These calculated values have been blurred a little, so none is exact

Q: What does approximate HSE06 give for the N_O substitutional defect paired with substitutional Ta on the Hf site at nearest-neighbour distance in polar orthorhombic HfO2?
A: The energy of the +4/+3 transition above the valence band top is 1.3 eV.

Q: What does approximate HSE06 give for a nearest-neighbor pair of sulfur replacing a carbon atom and boron in place of one carbon atom in diamond?
A: The binding energy, neutral complex from neutral partners is 5.45 eV.

Q: What does approximate HSE06 give for the Ca_Al-Ca_Al pair in w-AlN?
A: The binding energy at E_F = the conduction band's bottom is -0.68 eV.

Task: estimate the approximate HSE06 result for a vacancy left by a missing W atom and the W monovacancy on neighbouring sites in tungstenite (WS2) (space group P63/mmc).
Answer: binding energy, neutral complex from neutral partners 2.81 eV

Task: estimate the approximate HSE06 result for the As_Ga-B_Ga pair in zinc-blende GaAs.
Answer: reaction energy gain for As_Ga(+1) + B_Ga(0) → As_Ga–B_Ga(+1) -0.13 eV

Q: What does approximate HSE06 give for a Li atom occupying a Ga site beside an As atom occupying a N site in wurtzite GaN (space group P63mc) (remark: As_N–Li_Ga(+4) can rearrange into a lower defect; As_N–Li_Ga(+4) may not be converged; As_N–Li_Ga can rearrange into a lower defect; a lower state of As_N–Li_Ga(+4) may be missing)?
A: The stabilization energy of the pair in As_N(+1) + Li_Ga(+1) + 2 h⁺ → As_N–Li_Ga(+4) is 4.43 eV.

Task: estimate the approximate HSE06 result for Si on the Ge sublattice with the H interstitial as its nearest neighbour in germanium.
Answer: transition level for +1/-1 relative to the VBM 0.45 eV

Q: What does approximate HSE06 give for N on the O sublattice and a vacancy on the O sublattice side by side in quartz-type GeO2 (remark: N_O–v_O(+1) has rearranged away from the named sites; N_O–v_O(0) has rearranged away from the named sites)?
A: The position of the +1/0 level above the VBM is 3.18 eV.

Task: estimate the approximate r2SCAN result for interstitially diffusing C, q = +2 in cubic BN.
Answer: migration barrier (in all three dimensions) 1.35 eV

Task: estimate the approximate HSE06 result for a N interstitial in 4H-SiC (space group P63mc) (remark: N_i can rearrange into a lower defect).
Answer: position of the +1/0 level above the VBM 1.05 eV

Task: estimate the approximate HSE06 result for a complex of germanium at a silicon site and an oxygen atom occupying a nitrogen site in β-Si3N4.
Answer: binding energy of the complex formed via Ge_Si(0) + O_N(+1) → Ge_Si–O_N(+1) 0.57 eV

Q: What does approximate HSE06 give for P on Si's site next to P on Si's site in zinc-blende SiGe (an ordered alloy) (remark: P_Si–P_Si(+2) can rearrange into a lower defect; P_Si–P_Si can rearrange into a lower defect)?
A: The +2/+1 thermodynamic level (from VBM) is 0.78 eV.

Task: estimate the approximate HSE06 result for the Ge_Si substitutional defect paired with an interstitial H atom at nearest-neighbour distance in alpha-quartz SiO2 (space group P3221).
Answer: binding energy for E_F pinned at mid-gap 0.39 eV

Q: What does approximate HSE06 give for Sr on La's site next to Sr on La's site in rhombohedral LaAlO3 (space group R-3c) (remark: the host may rearrange around Sr_La–Sr_La(+1))?
A: The complex binding energy for total charge +1 is 0.56 eV.

Task: estimate the approximate HSE06 result for a complex of a V_W vacancy and interstitial H in 2H-WSe2.
Answer: 0/-1 ionization level above the VBM 0.38 eV

Task: estimate the approximate HSE06 result for the nearest-neighbour configuration of a single O vacancy and one F atom in place of a host O atom in α-Al2O3 (space group R-3c).
Answer: binding energy (positive if they attract) (F_O(+1) + v_O(-1) → F_O–v_O(0)) 1.79 eV

Task: estimate the approximate HSE06 result for interstitial Cl in charge state +1 in BeO (space group P63mc) (wurtzite).
Answer: migration enthalpy (within the (0 0 1) plane) 2.29 eV

Q: What does approximate HSE06 give for Be occupying one Ga site immediately neighbouring In on the Ga sublattice in β-Ga2O3 (space group C2/m)?
A: The ε(+1/0) above the valence band maximum is 0.66 eV.

Task: estimate the approximate HSE06 result for a vacant Cu site and a vacant O site side by side in cuprite Cu2O.
Answer: transition level above valence band (0/-1) 1 eV

Task: estimate the approximate HSE06 result for a nearest-neighbor pair of nitrogen substituting for oxygen and carbon in place of one oxygen atom in monoclinic ZrO2 (remark: a level of C_O–N_O may be missing).
Answer: (+5/+3) level measured from the valence band maximum 2.39 eV

Q: What does approximate HSE06 give for O occupying one P site and a single O atom replacing P side by side in zinc-blende GaP (space group F-43m) (remark: the host may rearrange around O_P–O_P(0))?
A: The energy of the +2/0 transition above the valence band top is 0.35 eV.

Task: estimate the approximate HSE06 result for Li on Zn's site next to Sn on Zn's site in wurtzite ZnO (remark: Li_Zn probably holds its hole too weakly here).
Answer: pair binding energy for a Fermi level at mid-gap 0.81 eV

Task: estimate the approximate HSE06 result for Mg on Hf's site next to Ti on Hf's site in Hf0.5Zr0.5O2 in hafnia's polar orthorhombic form, with Hf and Zr in alternate (001) planes (remark: the host may rearrange around Mg_Hf–Ti_Hf(+2); the host may rearrange around Mg_Hf(+1); a lower state of Mg_Hf(+1) may be missing).
Answer: energy lowering upon pairing, Mg_Hf(+1) + Ti_Hf(+1) → Mg_Hf–Ti_Hf(+2) 0.41 eV

Q: What does approximate HSE06 give for the Cl_Te-N_Te complex in ZnTe (space group F-43m)?
A: The complex binding energy with E_F at the valence band's top is 0.6 eV.

Task: estimate the approximate HSE06 result for the Hf_La-V_O pair in hexagonal La2O3 (remark: a level of Hf_La(0) may be missing).
Answer: binding energy in the neutral charge state -0.27 eV

Q: What does approximate r2SCAN give for Br on interstitial sites carrying total charge -1 in AlAs (zinc-blende)?
A: The migration barrier (in all three dimensions) is 0.39 eV.

Task: estimate the approximate HSE06 result for K on interstitial sites carrying total charge +1 in Y3Al5O12 (garnet) (remark: 1 of the search's elastic bands or relaxations gave no result, which could hide a lower path).
Answer: migration barrier (in all three dimensions) 1.32 eV

Q: What does approximate HSE06 give for a complex of Si in place of one Hf atom and a missing O atom in hafnon (HfSiO4)?
A: The complex binding energy for total charge 0 is 0.46 eV.

Task: estimate the approximate HSE06 result for the nearest-neighbour configuration of interstitial H and F at a site normally held by O in bixbyite Y2O3.
Answer: binding energy (positive if they attract) (F_O(0) + H_i(-1) → F_O–H_i(-1)) 0.02 eV

Task: estimate the approximate HSE06 result for the Ga_Cd-P_Te pair in zinc-blende CdTe (remark: the host may rearrange around P_Te(+1)).
Answer: complex binding energy with E_F at the valence band's top 0.54 eV

Q: What does approximate HSE06 give for Sn replacing an In atom next to a missing In atom in ZB InP (remark: Sn_In–v_In(0) can rearrange into a lower defect; Sn_In–v_In can rearrange into a lower defect; v_In(0) can rearrange into a lower defect; the host may rearrange around v_In(0); v_In can rearrange into a lower defect)?
A: The neutral binding energy is 1.34 eV.

Q: What does approximate HSE06 give for Si on Ga's site next to a vacancy of Ga in InGaZnO4 (space group P2/m) (an ordered alloy) (remark: Si_Ga–v_Ga can rearrange into a lower defect; the host may rearrange around v_Ga(0); v_Ga can rearrange into a lower defect)?
A: The neutral binding energy is 1.91 eV.